Estimated by a model fitted to DFT

Calculations on interstitially diffusing N with charge +3 in SiC (4H) with ML-HSE06 yield a migration barrier of 1.82 eV.
Calculations on interstitial F beside Ti in place of one Ga atom in wurtzite GaN with ML-predicted HSE06 (remark: shallow levels aren't counted) yield a thermodynamic +2/+1 level above the valence band of 0.23 eV.
With estimated HSE06, we obtain for the O-on-Hf substitution and the Hf vacancy on neighbouring sites in o-HfO2 (Pca21) a binding energy for all-neutral constituents of 1.26 eV.
With estimated HSE06, we obtain for Li on the Zn sublattice and a single C atom replacing Zn side by side in zinc-blende ZnTe a fixed-charge binding energy (q = -3) of -0.38 eV.
Calculations on a complex of a Cr_i interstitial and a Mn_i interstitial in diamond cubic Si (Fd-3m) with surrogate HSE06 (remark: shallow levels aren't counted) yield a thermodynamic +2/+1 level above the valence band of 0.37 eV.
Calculations on the Cd monovacancy directly beside a single C atom replacing Te in zinc-blende CdTe (F-43m) with estimated HSE06 yield a pair binding energy for a Fermi level at the valence band's top of 1.23 eV.
With estimated HSE06, we obtain for the C_i-Fe_i pair in alpha-quartz SiO2 (P3221) (remark: shallow levels aren't counted) a +3/+2 ionization level above the VBM of 0.47 eV.
With ML-estimated HSE06, we obtain for one Ta atom in place of a host Ge atom and substitutional Ca on the Ge site on neighbouring sites in rutile GeO2 a pair binding energy for a Fermi level at the valence band's top of 0.1 eV.